Estimates for ideal, clean interfaces

R-3c LaCuO3 (01-12) on a F-43m ZnS (100) substrate by ML-r²SCAN+rVV10 (remark: this method failed a lab check: work of separation) → work of separation per unit area 1.4 J/m²